In place of calculations or measurements, all entries below give a machine-learned model's estimate of what the named method would yield. Some random noise has been added.

Method: ML-predicted r2SCAN; property: relaxed adhesion energy (work per area to split the interface, minimized over which surface keeps the impurity); structure: an interface holding B at a dose of 7.0e14 cm^-2 between Pt(001) and TeO2(101) (remark: not checked against measurements); value: 1.3 J/m^2.
The table lists the ML-predicted r2SCAN relaxed interfacial work of separation for the Ba(110)/Sc2O3(110) interface after the addition of 2.9e14 S atoms per square centimetre (remark: not checked against measurements) as 0.96 J/m^2.
In this work, the relaxed interfacial work of separation for the In(101)/NbB(010) boundary decorated with Mg at 12.2 atoms per nm² (remark: not checked against measurements) at the ML-predicted r2SCAN level is 1.3 J/m^2.
The ML-predicted r2SCAN prediction for the relaxed work of separation of a layer of Ag(111) on a substrate of Ti-ended Ti2SC(0001) with a sheet density of 1.1e15 H atoms per cm² sandwiched between them (remark: not checked against measurements) is 1.0 J/m^2.
In ML-predicted r2SCAN+rVV10, the impurity-modified work of separation associated with the interface between TiN(001) and polar orthorhombic hafnia-type ZrO2(210) containing 12.1 atoms/nm² of N (remark: this method failed a lab check: a work of adhesion's change between two substrates) is 0.4 J/m^2.
If ML-predicted r2SCAN is used for the Cu(111)/Ti2N(111) boundary decorated with a sheet density of 1.1e15 Cr atoms per cm² (remark: not checked against measurements), the resulting relaxed adhesion energy (work per area to split the interface, minimized over which surface keeps the impurity) is 3.2 J/m^2.
What does ML-predicted r2SCAN give for the relaxed separation work of a layer of Hf(0001) on a substrate of polar orthorhombic hafnia-type ZrO2(210) with a sheet density of 3.4e14 Cl atoms per cm² sandwiched between them (remark: not checked against measurements)? about 0.93 J/m^2.
Using ML-predicted r2SCAN, we find that the work of adhesion (energy per area to part the interface into relaxed surfaces, leaving the impurity where the energy is lower) for the Tl(0001)/β-gallia-type Ga2O3(100) junction incorporating an amount of N equivalent to 1.29 ML (remark: not checked against measurements) is 0.0 J/m^2.
This section concerns Zn(0001) on YF3(010) with B at a coverage of 1/3 ML trapped beneath the film (remark: not checked against measurements), whose relaxed separation energy per unit area in ML-predicted r2SCAN is 0.5 J/m^2.
With ML-predicted r2SCAN, the film-substrate work of separation (including relaxation, with the impurity remaining on the surface where it is more stable) for Pt3Sn(111)/V-ended VB2(0001) with an amount of Cl equivalent to 0.44 ML between film and substrate (remark: not checked against measurements) is 0.2 J/m^2.
